Estimates, from a fitted model

Each compound, then its ML-estimated bulk modulus [GPa]
P2S3 = 13.7
K2VNO6 = 22.6
Ag2.25Cu0.75Sn = 91
FePbClO2 = 60
MnNiP2 = 154
K2Rb2RePb4Cl16 = 18.6
As3Sb2 = 46.0
ZrSiO = 183